Machine-learning estimates, not calculations

Formula & Space group & System & Method & Remark & Result \\
\hline
HfZrO4 & Pc & nearest-neighbor pair of Ge in place of one Zr atom and Cu at a Zr site, an ordered alloy & estimated HSE06 & - & binding energy (positive if they attract) (Cu_Zr(0) + Ge_Zr(+1) → Cu_Zr–Ge_Zr(+1)) 0.58 eV \\
HfO2 & P21/c & As migration by the interstitial mechanism, monoclinic, charge +5 & ML-predicted HSE06 & - & migration energy 2.92 eV \\
wurtzite AlN & P63mc & Ga substituting for N next to an Al vacancy & estimated HSE06 & shallow levels aren't counted & thermodynamic +4/+3 level above the valence band 0.49 eV \\
bixbyite In2O3 & - & Ca on In's site next to Mn on In's site & ML-predicted HSE06 & - & binding energy (attraction positive) for Ca_In(-1) + Mn_In(+1) → Ca_In–Mn_In(0) 0.62 eV \\